According to an ML model of the study of adsorption in HSE06 (starting from r2SCAN's structures), the (101) surface plane of RhPt [P4/mmm, tetragonal] has a HSE06-calculated hydrogen adsorption energy ΔE_H of -0.63 eV. According to ML-HSE06+SOC, the ZnxCd1−xTe (x = 0.1875)–InSb heterointerface grown on CdTe(110) (remark: this method failed a lab check) has a ΔE_v (first layer relative to the second layer) of -0.71 eV.